Estimated by a model fitted to DFT

- 4H-SiC, S_C-Na_i complex: ML-estimated HSE06 pair binding energy (S_C(+1) + Na_i(+1) → S_C–Na_i(+2)) -0.25 eV
- zircon, ZrSiO4, Cu on Zr's site next to Ge on Zr's site: ML-estimated HSE06 energy lowering upon pairing, Cu_Zr(0) + Ge_Zr(0) → Cu_Zr–Ge_Zr(0) 0.4 eV
- diamond-cubic Ge (space group Fd-3m), complex of a substitutional Bi atom and interstitial vanadium: ML-estimated DFT-HSE06 Eb (energy released on pairing) for Bi_Ge^+ + vanadium_i^0 -> (Bi_Ge-vanadium_i)^+ 0.23 eV
- wurtzite BeO (space group P63mc), first-neighbour pair formed by substitutional Ag on the Be site and Mo substituting for Be: surrogate HSE06 charge-conserving binding energy for Ag_Be(0) + Mo_Be(+2) → Ag_Be–Mo_Be(+2) 0.15 eV
- monoclinic HfO2, Ni interstitial and a single W atom replacing Hf side by side: estimated HSE06 neutral complex dissociation energy 0.48 eV
- Hf0.5Zr0.5O2 in hafnia's polar orthorhombic form, with Hf and Zr in alternate (001) planes, substitutional O on the Hf site in the first coordination shell of the Y-on-Hf substitution: estimated HSE06 pair binding energy (O_Hf(+1) + Y_Hf(-1) → O_Hf–Y_Hf(0)) 0.62 eV
- silicon, nearest-neighbour configuration of Ti on the Si sublattice and In occupying one Si site: ML-HSE06 energy released by the reaction In_Si(-1) + Ti_Si(0) → In_Si–Ti_Si(-1) 0.13 eV
- monoclinic ZrO2, Fe on Zr's site next to Sc on Zr's site: estimated HSE06 binding energy of the pair in charge state -3 -0.3 eV
- α-Al2O3, 1NN complex of one Hf atom in place of a host Al atom with substitutional Sb on the Al site: surrogate HSE06 complex binding energy, Hf_Al(0) + Sb_Al(-1) → Hf_Al–Sb_Al(-1) 2.16 eV
- β-Ga2O3, complex of substitutional Cu on the Ga sublattice and a missing Ga atom: surrogate HSE06 neutral complex dissociation energy 1.02 eV
- zinc-blende GaAs, nearest-neighbor pair of a Ti_Ga substitution and substitutional indium on the gallium sublattice: surrogate HSE06 binding energy, neutral complex from neutral partners 0.02 eV
- orthorhombic Si2N2O, missing O atom beside a Mg_Si substitution: ML-HSE06 binding energy (positive if they attract) (Mg_Si(0) + v_O(0) → Mg_Si–v_O(0)) 4.01 eV
- rutile (TiO2), first-neighbour pair formed by one Li atom in an interstitial position and an extra O atom between lattice sites: estimated HSE06 defect-pair binding energy for Li_i(+1) + O_i(0) → Li_i–O_i(+1) 0.13 eV
- zinc-blende GaP (space group F-43m), C in place of one P atom beside a C atom occupying a Ga site: estimated HSE06 fixed-charge binding energy for C_Ga(+1) + C_P(-1) → C_Ga–C_P(0) 0.79 eV
- wurtzite AlN, Li_Al-N_i complex: surrogate HSE06 fixed-charge binding energy (q = -1) 2.4 eV
- wurtzite ZnO, Mn_Zn-N_O pair: ML-predicted HSE06 stabilization energy of the pair in Mn_Zn(+1) + N_O(+1) → Mn_Zn–N_O(+2) 1.07 eV